A fitted model's guesses for real and hypothetical materials

ML-r2SCAN+rVV10 with HSE06 band edges run on ErAs(100) [Fm-3m] on top of Si3N4(10-10) [P31c] (remark: this method failed a lab check; 4f levels left out) finished: electron barrier = 3.96 eV
ML-r2SCAN+rVV10 with HSE06 band edges run on NbGa3(101) [I4/mmm] on top of GeS(100) [Pnma] (remark: this method failed a lab check) finished: electron barrier = 0.76 eV
ML-r2SCAN+rVV10 with HSE06 band edges run on TiAl3(112) [I4/mmm] on top of RuGe(100) [P213] (remark: this method failed a lab check) finished: electron barrier = 0.36 eV
ML-r2SCAN+rVV10 with HSE06 band edges run on Fm-3m ZrC(100) on F-43m SiGe(110), fit 2 (remark: this method failed a lab check) finished: electron barrier = 0.63 eV
ML-r2SCAN+rVV10 with HSE06 band edges run on TbHg(110) [Pm-3m] on top of BN(0001) [P63/mmc] (remark: this method failed a lab check; 4f levels left out) finished: electron barrier = 1.40 eV
ML-r2SCAN+rVV10 with HSE06 band edges run on Pm-3m Ti3AlC(100) on Pnnm InS(010) (remark: this method failed a lab check) finished: electron barrier = 0.68 eV
ML-r2SCAN+rVV10 with HSE06 band edges run on Ta(110) [Im-3m] on top of PrOBr(001) [P4/nmm] (remark: this method failed a lab check; 4f levels left out) finished: electron barrier = 1.43 eV
ML-r2SCAN+rVV10 with HSE06 band edges run on Ni3Se2(01-12) [R32] on top of MgAl2C2(10-11) [P-3m1], fit 2 (remark: this method failed a lab check) finished: electron barrier = 2.04 eV
ML-r2SCAN+rVV10 with HSE06 band edges run on ScNi2(111) [Fd-3m] on top of TaVO5(010) [Pnma] (remark: this method failed a lab check) finished: electron barrier = -0.04 eV
ML-r2SCAN+rVV10 with HSE06 band edges run on Im-3m Ta(110) on P63mc AlN(10-10), fit 4 (remark: this method failed a lab check) finished: electron barrier = 2.51 eV
ML-r2SCAN+rVV10 with HSE06 band edges run on Al(111) [Fm-3m] on top of BaSrTi2O6(110) [I4mm] [perovskite (100)] (remark: this method failed a lab check) finished: electron barrier = 0.20 eV
ML-r2SCAN+rVV10 with HSE06 band edges run on Ir(100) [Fm-3m] on top of CaPdF6(01-12) [R-3] (remark: this method failed a lab check) finished: electron barrier = 0.73 eV